The following values are all machine-learning estimates of the named functional's results, rather than calculations or measurements. Some random noise has been added.

We consider the In(101)/VC(110) (rock salt structure) interface after the addition of 1.3e15 atoms/cm² of H (remark: not checked against measurements), for which the estimated r2SCAN relaxed work of separation is 0.5 J/m^2.
The entry for an interface holding a sheet density of 2.5e14 H atoms per cm² between Cd(0001) and CoSi(110) (FeSi structure) (remark: this method has passed no lab check, and failed one on pairs that react) records the estimated r2SCAN+rVV10 film-substrate work of separation (including relaxation, with the impurity remaining on the surface where it is more stable) as about 1.3 J/m^2.
For a system consisting of the Cu(001)/TiN(001) (rock salt structure) boundary decorated with 12.4 atoms/nm² of S (remark: not checked against measurements), the estimated r2SCAN work of separation is 0.8 J/m^2.
For Pd(111) bonded to ZnWO4(010) (wolframite structure) with a sheet density of 1.1e15 O atoms per cm² in between (remark: not checked against measurements), the relaxed interfacial work of separation at the estimated r2SCAN level of theory is 0.0 J/m^2.
